Properties predicted by machine learning (not simulated directly).

With an ML model of a dielectric-dependent hybrid + spin-orbit coupling, we obtain for the interface of BaSnO$_{3}$ with NaTa$_{x}$Sb$_{1-x}$O$_{3}$ (x = 0.5) on KTaO$_{3}$(001) (remark: this method failed a lab check) a ΔE$_{c}$ (NaTa$_{0.5}$Sb$_{0.5}$O$_{3}$ relative to BaSnO$_{3}$) of 1.2 eV. Calculations on the interface of BaTiO$_{3}$ with LaScO$_{3}$ on SrHfO$_{3}$(001) with an ML model of a dielectric-dependent hybrid + spin-orbit coupling (remark: this method failed a lab check) yield a ΔE$_{c}$ (LaScO$_{3}$ relative to BaTiO$_{3}$) of 2.7 eV.